Estimates for ideal, clean interfaces

Calculations on C2/m TaAs2(10-1) on P4/nbm BaAl2Te4(100) with ML-r²SCAN+rVV10 (remark: this method failed a lab check: work of separation) yield a separation work of 0.38 J/m2. With ML-r²SCAN+rVV10, we obtain for C2/c LiTa3O8(110) on P4/mmm K2PtCl4(001) a separation work of 0.25 J/m2. Calculations on Pm-3n V3Ge(100) on P-31m BaSb2O6(10-12) with ML-r²SCAN+rVV10 (remark: this method failed a lab check: work of separation) yield a separation work of 2.53 J/m2. With ML-r²SCAN+rVV10, we obtain for hexagonal chromium aluminum carbide (101̄0) grown on tetragonal germanium dioxide (110) (remark: this method failed a lab check: work of separation) a separation work of 1.62 J/m2. With ML-r²SCAN+rVV10, we obtain for tetragonal titanium aluminide (101) grown on cubic calcium (100) a separation work of 1.76 J/m2. Calculations on Pm-3m NbO(110) on Cmc21 Rb2S3(100) with ML-r²SCAN+rVV10 (remark: this method failed a lab check: work of separation) yield a separation work of 2 J/m2. Calculations on rock-salt indium monotelluride (111) grown on rhombohedral Bi₄Te₃ (101̄4) with ML-r²SCAN+rVV10 (remark: this method failed a lab check: work of separation) yield a separation work of 0.8 J/m2. Calculations on hexagonal cadmium selenide (101̄0) grown on rhombohedral RbSmS₂ (0001) with ML-r²SCAN+rVV10 yield a separation work of 0.29 J/m2. With ML-r²SCAN+rVV10, we obtain for cubic strontium zirconate (100) grown on orthorhombic silicon diselenide (110) a separation work of 0.39 J/m2. With ML-r²SCAN+rVV10, we obtain for hexagonal NbAu₂ (112̄0) grown on trigonal silicon nitride (101̄0) (remark: this method failed a lab check: work of separation) a separation work of 2.5 J/m2. Calculations on C2/m Ni3Sn4(001) on P4/mmm MnGa(001) with ML-r²SCAN+rVV10 yield a separation work of 3.39 J/m2. Calculations on tetragonal copper indium diselenide (101) grown on cubic LuNiSb (110) with ML-r²SCAN+rVV10 yield a separation work of 1.55 J/m2. Calculations on I4/m Nb5Se4(110) on I4/mmm Pt2Si(101) with ML-r²SCAN+rVV10 yield a separation work of 1.55 J/m2. Calculations on Fm-3m CaO(100) on Fm-3m KBr(100) with ML-r²SCAN+rVV10 yield a separation work of 0.32 J/m2. With ML-r²SCAN+rVV10, we obtain for P63/mmc C(0001) on Fm-3m BaF2(110) (remark: this method failed a lab check: work of separation) a separation work of 0.28 J/m2. With ML-r²SCAN+rVV10, we obtain for 1T'-MoTe₂ (001) grown on cubic cadmium telluride (111)A (remark: this method failed a lab check: work of separation) a separation work of 0.27 J/m2.